Machine-learning estimates, not calculations

1. Zr5Al3C (10-11)/TaNi3 (010) interface: surrogate r2SCAN+rVV10 work of separation 4.81 J/m²
2. ZrTe3 (001)/CuAlS2 (101) interface: surrogate r2SCAN+rVV10 (remark: this method failed a lab check: work of separation) work of separation 0.31 J/m²
3. Ti (0001)/V3Sb (111) interface: surrogate r2SCAN+rVV10 work of separation 4.29 J/m²
4. R-3m PtTe(0001) on I-42d CuAlSe2(110): surrogate r2SCAN+rVV10 (remark: this method failed a lab check: work of separation) work of separation 0.3 J/m²